{"formula": "Ba3Fe2TiO8", "sg": "#123", "case": "(101)-oriented surface", "xc": "ML-r2SCAN+U", "surface formation energy [J/m²]": 0.96}
{"formula": "LaGaxSc1−xO3 (x = 0.25)–KNbO3 heterointerface, (001) orientation, at the in-plane lattice constant of KNbO3", "xc": "an ML model of a dielectric-dependent hybrid + SOC", "remark": "this method failed a lab check", "valence band offset of the first layer with respect to the second layer [eV]": -0.09}
{"formula": "Ni(001) on B-ended ReB2(0001) (rhenium diboride structure)", "xc": "ML-r2SCAN+rVV10", "remark": "this method failed a lab check", "interfacial cleavage energy [J/m²]": 4.15}
{"formula": "Be2Sn2AsP3", "sg": "C2", "case": "(001) surface, from the bulk band edges", "xc": "ML-hybrid DFT (HSE06)", "VBM depth below vacuum [eV]": 4.98}
{"formula": "K2CdSnSe2S2", "sg": "C2", "case": "P on Sn's site", "xc": "ML-r2SCAN with HSE06 band edges", "remark": "further charges may be stable", "E(+1/0) - E_VBM [eV]": 1.97}
{"formula": "Mo3Te4(10-11) deposited on Bi4Si3O12(100)", "xc": "ML-r2SCAN+rVV10", "remark": "this method failed a lab check", "work of separation (WoS) [J/m²]": 0.48}
{"formula": "Tb2Pd2In", "sg": "P4/mbm", "xc": "ML-DFT (r2SCAN)", "heat of formation [eV per atom]": -0.95}
{"formula": "InxAl1−xP (x = 0.75)–InAs1−xPx (x = 0.8125) heterointerface, (001) orientation, at the in-plane lattice constant of GaAs", "xc": "ML-HSE06 + SOC", "remark": "this method failed a lab check", "conduction band offset of the second layer with respect to the first layer [eV]": -0.44}
{"formula": "PbTb2Se4", "sg": "#62", "xc": "ML-r2SCAN+rVV10", "electron effective mass [mₑ]": 0.82}
{"formula": "La2Hf2O7(110)/Sr3As4(010)", "xc": "ML-r2SCAN+rVV10 with HSE06 band edges", "valence band offset of the film with respect to the substrate [eV]": -3.32}
{"formula": "La2HPO2", "sg": "#8", "xc": "ML-r2SCAN+U", "clamped-ion dielectric permittivity ε(∞)": 6.28}
{"formula": "gallium orthoarsenate", "sg": "#4", "case": "As_i defect", "xc": "ML-r2SCAN with HSE06 band edges", "remark": "further charges may be stable", "E(+1/0) - E_VBM [eV]": 4.69}